Estimates for ideal, clean interfaces

With ML-estimated r2SCAN+rVV10, we obtain for a Ru2Si(100) (Pnma)/LaCd(110) (Pm-3m) junction a work of separation of 3.64 J/m².
Calculations on a Sb2Te(0001) (P-3m1)/SrAg5(10-10) (P6/mmm) junction with ML-estimated r2SCAN+rVV10 yield a work of separation of 1.1 J/m².